Machine-learning estimates, not calculations

* bixbyite Sc2O3, Sc_O substitutional defect paired with Fe on the Sc sublattice at nearest-neighbour distance: ML-predicted HSE06 (remark: shallow levels aren't counted) -1/-2 charge-state transition energy above the VBM 4.72 eV
* wurtzite AlN, W on Al's site next to interstitial H: estimated HSE06 (remark: shallow levels aren't counted) transition level above valence band (+1/0) 3.22 eV